A fitted model's guesses for possibly hypothetical materials (not simulated directly)

* GaAs0.125Sb0.875/InAs on GaAs(001): ML-HSE06 + SOC (remark: this method failed a lab check) conduction band lineup (InAs measured from GaAs$_{0.125}$Sb$_{0.875}$) -0.75 eV
* In0.5625Al0.4375P/AlAs0.8125P0.1875 on InP(001): ML-HSE06 + SOC (remark: this method failed a lab check) conduction band lineup (AlAs$_{0.8125}$P$_{0.1875}$ measured from In$_{0.5625}$Al$_{0.4375}$P) -0.16 eV
* GaAs$_{0.4375}$Sb$_{0.5625}$/In$_{0.25}$Al$_{0.75}$As$_{0.25}$Sb$_{0.75}$ heterojunction, pseudomorphic on GaAs(001): ML-HSE06 + SOC (remark: this method failed a lab check) conduction band lineup (In$_{0.25}$Al$_{0.75}$As$_{0.25}$Sb$_{0.75}$ measured from GaAs$_{0.4375}$Sb$_{0.5625}$) -0.18 eV
* cadmium telluride/CdS$_{0.1875}$Se$_{0.0625}$Te$_{0.75}$ heterojunction, pseudomorphic on CdTe(001): ML-HSE06 + SOC (remark: this method failed a lab check) conduction band lineup (CdS$_{0.1875}$Se$_{0.0625}$Te$_{0.75}$ measured from CdTe) -0.27 eV
* Cd$_{0.3125}$Mg$_{0.6875}$S$_{0.625}$Te$_{0.375}$/Hg$_{0.5625}$Zn$_{0.4375}$Se heterojunction, pseudomorphic on InAs$_{0.3125}$P$_{0.6875}$(110): ML-HSE06 + SOC (remark: this method failed a lab check) conduction band lineup (Hg$_{0.5625}$Zn$_{0.4375}$Se measured from Cd$_{0.3125}$Mg$_{0.6875}$S$_{0.625}$Te$_{0.375}$) -1.35 eV
* GaAs$_{0.875}$P$_{0.125}$/In$_{0.25}$Ga$_{0.75}$As$_{0.5625}$P$_{0.4375}$ heterojunction, pseudomorphic on GaAs(001): ML-HSE06 + SOC (remark: this method failed a lab check) conduction band lineup (In$_{0.25}$Ga$_{0.75}$As$_{0.5625}$P$_{0.4375}$ measured from GaAs$_{0.875}$P$_{0.125}$) -0.06 eV
* GaAs$_{0.6875}$Sb$_{0.3125}$/aluminum arsenide heterojunction, pseudomorphic on GaAs(001): ML-HSE06 + SOC (remark: this method failed a lab check) conduction band lineup (AlAs measured from GaAs$_{0.6875}$Sb$_{0.3125}$) -0.01 eV
* In$_{0.125}$Ga$_{0.875}$As$_{0.1875}$Sb$_{0.8125}$/AlAs$_{0.3125}$Sb$_{0.6875}$ heterojunction, pseudomorphic on GaSb(001): ML-HSE06 + SOC (remark: this method failed a lab check) conduction band lineup (AlAs$_{0.3125}$Sb$_{0.6875}$ measured from In$_{0.125}$Ga$_{0.875}$As$_{0.1875}$Sb$_{0.8125}$) 0.52 eV
* In$_{0.875}$Ga$_{0.125}$As$_{0.625}$P$_{0.375}$/GaAs$_{0.375}$P$_{0.625}$ heterojunction, pseudomorphic on AlAs(001): ML-HSE06 + SOC (remark: this method failed a lab check) conduction band lineup (GaAs$_{0.375}$P$_{0.625}$ measured from In$_{0.875}$Ga$_{0.125}$As$_{0.625}$P$_{0.375}$) 0.62 eV
* In$_{0.3125}$Ga$_{0.6875}$Sb/aluminum antimonide heterojunction, pseudomorphic on GaSb(110): ML-HSE06 + SOC (remark: this method failed a lab check) conduction band lineup (AlSb measured from In$_{0.3125}$Ga$_{0.6875}$Sb) 0.49 eV
* Si$_{0.8125}$Ge$_{0.125}$Sn$_{0.0625}$/Al$_{0.875}$Ga$_{0.125}$As heterojunction, pseudomorphic on Ge(110): ML-HSE06 + SOC (remark: this method failed a lab check) conduction band lineup (Al$_{0.875}$Ga$_{0.125}$As measured from Si$_{0.8125}$Ge$_{0.125}$Sn$_{0.0625}$) 0.38 eV
* GaAs0.25Sb0.75/In0.875Al0.125As on In0.81Al0.19As(001): ML-HSE06 + SOC (remark: this method failed a lab check) conduction band lineup (In$_{0.875}$Al$_{0.125}$As measured from GaAs$_{0.25}$Sb$_{0.75}$) -0.52 eV